1. Ba$_{5}$Sb$_{4}$ (001) on a TiRe (100) substrate: ML-r2SCAN+rVV10 (remark: this method failed a lab check) work of separation 2.01 J m⁻²
2. PtGeSe (100) on a Bi$_{2}$Se$_{3}$O$_{10}$ (100) substrate: ML-r2SCAN+rVV10 (remark: this method failed a lab check) work of separation 0.58 J m⁻²
3. Cs (100) on an Y$_{2}$BiO$_{2}$ (101) substrate: ML-r2SCAN+rVV10 (remark: this method failed a lab check) work of separation 0.72 J m⁻²
4. R-3c AlF3(01-12) on P4/nmm Ta2Se(001): ML-r2SCAN+rVV10 (remark: this method failed a lab check) work of separation 0.29 J m⁻²
5. MgI$_{2}$ (0001) on a PdTe (10$\bar{1}$0) substrate: ML-r2SCAN+rVV10 (remark: this method failed a lab check) work of separation 0.22 J m⁻²
6. Fd-3m LiGa(110) on P-3m1 SrMg2As2(10-11): ML-r2SCAN+rVV10 (remark: this method failed a lab check) work of separation 0.70 J m⁻²
7. TiN (100) on a ZrTe$_{2}$ (0001) substrate: ML-r2SCAN+rVV10 (remark: this method failed a lab check) work of separation 0.87 J m⁻²
8. YNiSb (110) on a triclinic HfZrO$_{4}$ (110) [baddeleyite (110)] substrate: ML-r2SCAN+rVV10 (remark: this method failed a lab check) work of separation 1.50 J m⁻²
9. P4/nmm SnO(001) on F-43m SiC(110): ML-r2SCAN+rVV10 (remark: this method failed a lab check) work of separation 1.21 J m⁻²
10. ThN (100) on a Mg (10$\bar{1}$1) substrate, lattice match 3: ML-r2SCAN+rVV10 (remark: this method failed a lab check) work of separation 1.46 J m⁻²
11. Pt (111) on a RbDyS$_{2}$ (10$\bar{1}$4) substrate: ML-r2SCAN+rVV10 (remark: this method failed a lab check) work of separation 1.48 J m⁻²
12. Fm-3m Fe3Al(110) on Pm-3m NbIr3(110): ML-r2SCAN+rVV10 (remark: this method failed a lab check) work of separation 5.13 J m⁻²